compound & theory & remark & valence band lineup (first layer measured from the second layer) [eV] \\
\hline
ZnCdSe (Zn fraction 0.4375)/GaAs heterojunction, coherently strained to (001)-oriented InP & ML-HSE06 with spin–orbit coupling & this method failed a lab check & -0.96 \\
AlGaP (Al fraction 0.125)/AlP heterojunction, coherently strained to (001)-oriented GaAs & ML-HSE06 with spin–orbit coupling & this method failed a lab check & 0.54 \\
AlGaN (Al fraction 0.8125)/In$_{0.1875}$Al$_{0.4375}$Ga$_{0.375}$N heterojunction, coherently strained to (0001)-oriented GaN & ML-HSE06 with spin–orbit coupling & this method failed a lab check & -0.38 \\
AlGaN (Al fraction 0.8125)/InAlN (In fraction 0.125) heterojunction, coherently strained to (0001)-oriented AlN & ML-HSE06 with spin–orbit coupling & this method failed a lab check & -0.28 \\
In0.1875Al0.8125As0.625Sb0.375/AlAs0.625Sb0.375 on AlAs0.375Sb0.625(001) & ML-HSE06 with spin–orbit coupling & this method failed a lab check & 0.04 \\
Al0.875Ga0.125As/GaAs0.6875P0.3125 on GaAs(001) & ML-HSE06 with spin–orbit coupling & this method failed a lab check & -0.42 \\
MgSe0.125Te0.875/ZnTe on CdTe(110) & ML-HSE06 with spin–orbit coupling & this method failed a lab check & -0.89 \\
Si$_{0.25}$Ge$_{0.6875}$In$_{0.0625}$/SiGe (Ge fraction 0.375) heterojunction, coherently strained to (001)-oriented Si & ML-HSE06 with spin–orbit coupling & this method failed a lab check & 0.50 \\
ZnCdTe (Zn fraction 0.75)/GaP heterojunction, coherently strained to (001)-oriented GaSb & ML-HSE06 with spin–orbit coupling & this method failed a lab check & -0.17 \\
Si0.46875Ge0.53125/Si0.40625Ge0.59375 on Si0.75Ge0.25(001) & ML-HSE06 with spin–orbit coupling & this method failed a lab check & -0.07 \\
InAs/In$_{0.375}$Ga$_{0.625}$As$_{0.875}$Sb$_{0.125}$ heterojunction, coherently strained to (001)-oriented InP & ML-HSE06 with spin–orbit coupling & this method failed a lab check & -0.02 \\
In0.6875Al0.0625Ga0.25P/In0.5Ga0.5As0.9375P0.0625 on InP(001) & ML-HSE06 with spin–orbit coupling & this method failed a lab check & -0.34 \\
SiGe (Ge fraction 0.5)/SiSn (Sn fraction 0.03125) heterojunction, coherently strained to (001)-oriented Si$_{0.40625}$Ge$_{0.59375}$ & ML-HSE06 with spin–orbit coupling & this method failed a lab check & 0.21 \\
In0.3125Ga0.6875As/In0.5Al0.5As on GaP(001) & ML-HSE06 with spin–orbit coupling & this method failed a lab check & 0.26 \\
In0.125Al0.875As0.6875P0.3125/Zn0.1875Mg0.8125S on GaAs(001) & ML-HSE06 with spin–orbit coupling & this method failed a lab check & 1.95 \\
CdSe/AlSb on GaAs(001) & ML-HSE06 with spin–orbit coupling & this method failed a lab check & -1.39 \\
AlGaSb (Al fraction 0.4375)/InAlSb (In fraction 0.25) heterojunction, coherently strained to (001)-oriented InAs & ML-HSE06 with spin–orbit coupling & this method failed a lab check & 0.06 \\
InGaAs (In fraction 0.1875)/AlAsP (P fraction 0.4375) heterojunction, coherently strained to (110)-oriented Ge & ML-HSE06 with spin–orbit coupling & this method failed a lab check & 0.84 \\
In$_{0.1875}$Al$_{0.1875}$Ga$_{0.625}$N/CdZnO (Cd fraction 0.1875) heterojunction, coherently strained to (10$\bar{1}$0)-oriented ZnO & ML-HSE06 with spin–orbit coupling & this method failed a lab check & -0.11 \\
CdZnO (Cd fraction 0.125)/AlN heterojunction, coherently strained to (10$\bar{1}$0)-oriented Al$_{0.1875}$In$_{0.8125}$N & ML-HSE06 with spin–orbit coupling & this method failed a lab check & 0.47 \\
Si0.53125Ge0.46875/GaP on Si0.25Ge0.75(001) & ML-HSE06 with spin–orbit coupling & this method failed a lab check & 0.42 \\
GaAsP (P fraction 0.0625)/InGaAs (In fraction 0.125) heterojunction, coherently strained to (001)-oriented In$_{0.875}$Al$_{0.125}$P & ML-HSE06 with spin–orbit coupling & this method failed a lab check & 0.03 \\
InGaAs (In fraction 0.0625)/InGaAs (In fraction 0.375) heterojunction, coherently strained to (001)-oriented Zn$_{0.375}$Mg$_{0.625}$S & ML-HSE06 with spin–orbit coupling & this method failed a lab check & -0.13 \\
AlAsSb (Sb fraction 0.5)/HgCdS (Hg fraction 0.375) heterojunction, coherently strained to (001)-oriented InP & ML-HSE06 with spin–orbit coupling & this method failed a lab check & 1.06 \\